Note: every value here is a machine-learned estimate of the named method's result; none was calculated or measured. Some random noise has been added.

Question: For the complex formed when interstitial Fe joins the S2V complex in Si (Fd-3m), what is the sequential binding energy (energy with which the preformed neutral cluster holds one further neutral interstitial) in surrogate HSE06? Answer: 2.16 eV.
Surrogate HSE06 binding energy (neutral pair relative to its separate neutral parts, positive if bound) for the Li-on-Ge substitution and Sb at a site normally held by Ge on neighbouring sites in germanium: 1.93 eV.
For the first-neighbour pair formed by a single Mo atom replacing Ge and Co occupying one Ge site in Ge (Fd-3m), the surrogate HSE06 pair dissociation energy (energy needed to split the neutral pair into isolated neutral defects) is 1.2 eV.
If surrogate HSE06 is used for Re at a site normally held by Si directly beside Zr at a site normally held by Ge in SiGe, the resulting neutral complex binding energy is 2.2 eV.
The surrogate HSE06 number for the neutral-pair binding energy of Pd occupying one Ge site directly beside the Ba_Ge substitutional defect in Ge is 2.2 eV.
Method: surrogate HSE06; property: total binding energy (fully separated minus clustered, neutral charge states throughout); structure: a vacancy with one Be and three C on neighbouring lattice sites in germanium; value: about 0.99 eV.
Evaluating the interstitial detachment energy (cost of moving the added interstitial far from the cluster, all species neutral) for Ru at an interstitial site held at the dopant-decorated vacancy Sb4V in Si (Fd-3m) with surrogate HSE06 gives 1.5 eV.
The surrogate HSE06 result for the neutral-pair binding energy of SiGe containing Pt on the Si sublattice and Zr occupying one Si site as nearest neighbours is 0.9 eV.
In surrogate HSE06, the defect binding energy (pair and separate parts all uncharged, positive means bound) associated with Ag at an interstitial site immediately neighbouring a single Cu interstitial in germanium is about 0.59 eV.
With the surrogate HSE06 functional, the neutral-pair binding energy (positive when the pair is more stable than its separate neutral parts) for the nearest-neighbour configuration of interstitial Al and Co substituting for Si in SiGe, ordered as zinc blende (the real alloy is random) works out to 2.68 eV.
Based on surrogate HSE06, the neutral binding energy (referenced to the two isolated neutral defects, positive if pairing is favoured) for a complex of a substitutional Be atom and the W interstitial at nearest-neighbour separation in Si is estimated at 2.2 eV.
